Predictions of a model fitted to DFT for real and hypothetical materials (not simulated directly).

[ML-r2SCAN+rVV10] B8H4Se2Po2 in P2_1/c: hole effective mass mp* = 1.1 m0
[ML-r2SCAN+rVV10] K4Sc3IrS8 in R-3m: hole effective mass mp* = 1.1 m0
[ML-r2SCAN+rVV10] HfZrBr8 in P2: hole effective mass mp* = 3.2 m0
[ML-r2SCAN] Na2Ge2S7 in C2/c: hole effective mass mp* = 2.6 m0
[ML-r2SCAN] Cu2KPS4 in I-42m: hole effective mass mp* = 1.1 m0
[ML-r2SCAN] ZnPtO3 in R3c: hole effective mass mp* = 2.1 m0
[ML-r2SCAN+U+rVV10] Rb3CeMn4Tl3Cl18 in Cm: hole effective mass mp* = 23 m0
[ML-r2SCAN] Ba3Al2HfO8 in P-3m1: hole effective mass mp* = 5 m0
[ML-r2SCAN+U+rVV10] FeOsCl6 in C2/c: hole effective mass mp* = 7 m0
[ML-r2SCAN] ScWMoO6 in P-31c: hole effective mass mp* = 5 m0
[ML-r2SCAN] Na3Bi2(BO3)3 in R-3c: hole effective mass mp* = 1.7 m0
[ML-HSE06 with spin-orbit coupling where it matters, averaged at 300 K, over all directions] Cd2BeO3 in Cc: direction-averaged hole mass from HSE06 = 1.8 m0
[ML-r2SCAN+U] Ba2CoGe2O7 in P-42_1m: hole effective mass mp* = 20 m0
[ML-r2SCAN] Sr2CdSn3W3O18 in P-1: hole effective mass mp* = 7 m0
[ML-r2SCAN+rVV10] Cs2TlTc9S12Br6 in P3m1: hole effective mass mp* = 6 m0
[ML-r2SCAN] MnCaF6 in R-3: hole effective mass mp* = 14 m0